Calculated results with some random noise added

With approximate HSE06, we obtain for a complex of substitutional strontium on the hafnium sublattice and a Sr_Hf substitution in ferroelectric orthorhombic HfO2 a binding energy (positive if they attract) (Sr_Hf(-2) + Sr_Hf(-2) → Sr_Hf–Sr_Hf(-4)) of -0.59 eV.